Estimates for ideal, clean interfaces

With ML-estimated r2SCAN+rVV10, we obtain for tetragonal LaOCl (001)/cubic NaCl (100) a work of separation of 0.42 J/m².

With ML-estimated r2SCAN+rVV10, we obtain for fcc Co (110)/rhombohedral NaLuS2 (0001) (remark: this method failed a lab check: work of separation) a work of separation of 0.4 J/m².